Q: What does ML-r2SCAN give for MnScGaS4 (Pnma)?
A: The electron band mass is 1.16 m_0.

Q: What does ML-r2SCAN give for the V_Si^× defect in ordered TiSn0.75Si0.25 (P2_1/m) (Si-rich conditions)?
A: The E_form is 2.21 eV.

Q: What does ML-r2SCAN give for the (331) surface of Co2MnSb (Fm-3m)?
A: The electron work function is 4.26 eV.

Task: estimate the ML-r2SCAN+rVV10 result for Pd3ZnSe8 (C2/m).
Answer: plasma frequency ωp 3.61 eV

Q: What does ML-r2SCAN give for KIr3O6 (Cmcm) (remark: without LO-TO splitting)?
A: The highest phonon wavenumber at q = 0 (without LO–TO splitting) is 663 cm⁻¹.

Task: estimate the ML model of a dielectric-dependent hybrid + SOC result for a β-Ga1.5Al0.5O3/β-In0.5Al1.5O3 heterostructure, pseudomorphic on β-AlIn0.5Ga0.5O3(001) (remark: this method failed a lab check).
Answer: Ec(β-Al1.5In0.5O3) - Ec(β-Al0.5Ga1.5O3) 0.47 eV

Q: What does ML-r2SCAN give for GeSn2O6 (C2/c)?
A: The electron band mass is 0.34 m_0.

Task: estimate the ML model of the study of a defect (r2SCAN, against HSE06's band edges) result for Pd on V's site in BaV8O21 (P-1) (remark: further charges may be stable).
Answer: energy of formation of the defect with the Fermi energy at the gap centre, in the growth limit that favours it 2.47 eV

Q: What does ML-r2SCAN give for the (110) CrAu2F8 surface (I422)?
A: The specific surface energy is 0.24 J/m2.

Task: estimate the ML-r2SCAN with HSE06's shift result for amorphous Ge16As7Se68Te9 (remark: a learned potential made the glass; this method failed a lab check).
Answer: predicted optical band gap Eg from the Tauc plot 1.51 eV

Q: What does ML-r2SCAN+rVV10 give for HoHBr2 (P6_3/mmc)?
A: The ΔHf is -1.77 eV atom⁻¹.

Task: estimate the ML-HSE06 result for WAs2O7 (P2_1).
Answer: predicted bandgap 3.44 eV

Task: estimate the ML-r2SCAN with HSE06's shift result for a-S-Te (30 at.% Te, balance S) (remark: a learned potential made the glass; this method failed a lab check).
Answer: predicted optical band gap Eg from the Tauc plot 1.18 eV

Task: estimate the ML-r2SCAN result for Al3Pd4Si (I4/mmm).
Answer: predicted bandgap 0.00 eV

Q: What does ML-r2SCAN give for BaMgSbF9 (C2) (at T = 300 K)?
A: The lattice thermal conductivity κl in the absence of isotopic disorder is 1.11 W/m·K.

Q: What does ML-HSE06 give for BiInO3 (P-1)?
A: The predicted bandgap is 3.61 eV.

Q: What does ML-r2SCAN give for Mg16Si3Ag8Sn6 (C2/m)?
A: The plasma frequency ωp is 3.75 eV.

Q: What does ML-r2SCAN with HSE06's shift give for a-La0.6Ti0.34Si0.06O1.7 (remark: a learned potential made the glass; this method failed a lab check)?
A: The predicted optical band gap Eg from the Tauc plot is 4.68 eV.

Q: What does ML-r2SCAN give for Cu3MoO6 (Pa-3)?
A: The static εr is 18.6.

Q: What does ML-r2SCAN+rVV10 give for Ca(111) on TiC(110) (rock salt structure) (remark: this method failed a lab check)?
A: The W_sep is 2.90 J/m2.

Task: estimate the ML-r2SCAN result for PdCuGe (C2/m).
Answer: rigidity modulus 34.0 GPa

Q: What does ML-r2SCAN give for Ca2ZnSiF2 (P63/mmc)?
A: The bulk modulus B is 63 GPa.

Task: estimate the ML-r2SCANh result for Y7ZrNb8O32 (P1).
Answer: static εr 21.4

Task: estimate the ML-DD-RSH-CAM result for the Sb_In defect in Ba4ZrInSb5 (C2/m) (remark: further charges may be stable).
Answer: (0/+) CTL above the VBM 0.35 eV

Q: What does ML-r2SCAN give for Ti6Ni5Pd (P-1)?
A: The predicted bandgap is 0.00 eV.

Task: estimate the ML-r2SCAN+rVV10 result for CsEuAsSe3 (P2_1/c) (at T = 300 K).
Answer: lattice thermal conductivity κl in the absence of isotopic disorder 0.45 W/m·K

Q: What does ML-r2SCAN give for Ti4NiGa5 (P4/m)?
A: The predicted bandgap is 0.00 eV.

Q: What does ML-r2SCAN give for Rb3NaRe2N6 (C2/m)?
A: The mean κ_lat at 300 K with no phonon–isotope scattering (r2SCAN phonon BTE) is 1.59 W/m·K.

Task: estimate the ML-r2SCAN+rVV10 with HSE06 band edges result for the cubic potassium iodide (100)/cubic boron nitride (110) heterojunction.
Answer: Ev(KI) - Ev(BN) 1.73 eV

Q: What does ML-r2SCAN give for Eu3MgZnCo9B6 (P21/m)?
A: The plasma frequency ωp is 1.77 eV.

Task: estimate the ML-r2SCAN+rVV10 result for C32H40N2O4 (P1).
Answer: electron band mass 8.2 m_0

Q: What does ML-r2SCAN give for Mn2Al4Fe4CoRh (Amm2)?
A: The rigidity modulus is 74 GPa.